Values estimated by a neural network for possibly hypothetical materials (not calculations)

GeSiHCl [P3m1, trigonal] by ML-HSE06 hybrid DFT => estimated band gap Eg 2.2 eV
In3Al3Ca2SrS12 (100) [Pm, monoclinic], from the bulk band edges by ML-r2SCAN meta-GGA => ionization energy 6.2 eV
La2Zr2O7 (lanthanum zirconium oxide) [P21, monoclinic] by ML-r2SCAN meta-GGA => effective mass of electrons 2.6 m_e
SeF (101) [C2/c, monoclinic] by ML-r2SCAN+rVV10 => γ_surf 0.2 J/m2
TiCa8SrSiN8 [C2/m, monoclinic] by ML-r2SCAN meta-GGA => estimated band gap Eg 0.6 eV
BiK3P2S8 (010) [P212121, orthorhombic] by ML-r2SCAN+rVV10 => ionization energy 5.2 eV
β-(Al0.25Ga0.75)2O3/β-(Al0.625Ga0.375)2O3 heterojunction on β-Ga2O3(−201) by an ML model of a dielectric-dependent hybrid + spin-orbit coupling (remark: this method failed a lab check) => valence-band edge of β-Al0.5Ga1.5O3 above that of β-Al1.25Ga0.75O3 0.2 eV
calomel (mercury monochloride) by ML-r2SCAN+rVV10 => shear modulus μ 10 GPa